non-crystalline SiO₂-TiO₂ (molar ratio 88:12) by ML-r2SCAN meta-GGA (remark: a learned potential made the glass) → ΔEf -2.94 eV/atom
amorphous Al43Sc36Mg21 oxide by ML-r2SCAN meta-GGA (remark: a learned potential made the glass) → ΔEf -3.26 eV/atom
amorphous Si50Y35Sc15 oxide by ML-r2SCAN meta-GGA (remark: a learned potential made the glass) → ΔEf -3.35 eV/atom
amorphous La38Si35Mg20Ti7 oxide by ML-r2SCAN meta-GGA (remark: a learned potential made the glass) → ΔEf -3.31 eV/atom
non-crystalline SiO₂–MgO–La₂O₃–Al₂O₃ (62.4 mol% SiO₂, 30.1 mol% MgO, 4.3 mol% La₂O₃, 3.2 mol% Al₂O₃) by ML-r2SCAN meta-GGA (remark: a learned potential made the glass) → ΔEf -3.01 eV/atom
non-crystalline Si₀.₉₇Sc₀.₀₃O₁.₁₄N₀.₅₆ by ML-r2SCAN meta-GGA (remark: a learned potential made the glass) → ΔEf -2.21 eV/atom
amorphous As75Al25 oxynitride with 7% N by ML-r2SCAN meta-GGA (remark: a learned potential made the glass) → ΔEf -2.06 eV/atom
non-crystalline La₀.₅₅Si₀.₄₅O₁.₁₉N₀.₃₆ by ML-r2SCAN meta-GGA (remark: a learned potential made the glass) → ΔEf -2.93 eV/atom
non-crystalline Mg₀.₆₃Si₀.₃₇O₁.₁₉N₀.₁₂ by ML-r2SCAN meta-GGA (remark: a learned potential made the glass) → ΔEf -2.73 eV/atom
non-crystalline SiO₂-TiO₂-MgO (molar ratio 84:11:5) by ML-r2SCAN meta-GGA (remark: a learned potential made the glass) → ΔEf -2.94 eV/atom
amorphous S93Mg7 oxynitride with 27% N by ML-r2SCAN meta-GGA (remark: a learned potential made the glass) → ΔEf -1.63 eV/atom
amorphous As54Ta29Y17 oxynitride with 23% N by ML-r2SCAN meta-GGA (remark: a learned potential made the glass) → ΔEf -2.14 eV/atom
amorphous Si58Al36Y6 oxynitride with 33% N by ML-r2SCAN meta-GGA (remark: a learned potential made the glass) → ΔEf -2.35 eV/atom
non-crystalline SiO₂-Y₂O₃ (molar ratio 92.5:7.5) by ML-r2SCAN meta-GGA (remark: a learned potential made the glass) → ΔEf -3.02 eV/atom
amorphous Ge31As33S36 by ML-r2SCAN+D3 (remark: a learned potential made the glass) → ΔEf -0.07 eV/atom
non-crystalline Ge₂₅Te₇₅ by ML-r2SCAN+D3 (remark: a learned potential made the glass) → ΔEf 0.08 eV/atom
non-crystalline S₆₉Ge₁₈As₁₃ by ML-r2SCAN+D3 (remark: a learned potential made the glass) → ΔEf -0.17 eV/atom
amorphous Si55Y41Sr4 oxynitride with 22% N by ML-r2SCAN meta-GGA (remark: a learned potential made the glass) → ΔEf -2.87 eV/atom
non-crystalline Te₆₈Ge₂₇Sb₅ by ML-r2SCAN+D3 (remark: a learned potential made the glass) → ΔEf 0.06 eV/atom
non-crystalline Se₈₉Ga₁₁ by ML-r2SCAN+D3 (remark: a learned potential made the glass) → ΔEf -0.07 eV/atom
non-crystalline Se₃₇S₂₄Si₂₁Ge₁₈ by ML-r2SCAN+D3 (remark: a learned potential made the glass) → ΔEf -0.36 eV/atom
non-crystalline Te₄₆As₃₉Se₁₀Si₅ by ML-r2SCAN+D3 (remark: a learned potential made the glass) → ΔEf 0.08 eV/atom
non-crystalline La₂O₃–TiO₂–SiO₂–Ta₂O₅ (21.4 mol% La₂O₃, 35.1 mol% TiO₂, 35.1 mol% SiO₂, 8.4 mol% Ta₂O₅) by ML-r2SCAN meta-GGA (remark: a learned potential made the glass) → ΔEf -3.25 eV/atom
amorphous Se61Ti32La7 oxide by ML-r2SCAN meta-GGA (remark: a learned potential made the glass) → ΔEf -2.04 eV/atom